Properties predicted by machine learning for known or invented materials.

With ML-DFT (r2SCAN), we obtain for Ge2SiSr2 (space group P2_1/m, no. 11) an estimated band gap of 0.00 eV.
Calculations on the (120) Nb3Sc4Si6Zr5 surface (space group Amm2, no. 38) with ML-DFT (r2SCAN) yield a surface energy of 1.93 J/m2.
Calculations on amorphous Ir53Te47 oxide with ML-r2SCAN+rVV10 (remark: a learned potential made the glass) yield a Young's modulus of 58 GPa.
With ML-DFT (r2SCAN), we obtain for BaBi2Si (space group P-1, no. 2) a bulk modulus of 30.6 GPa.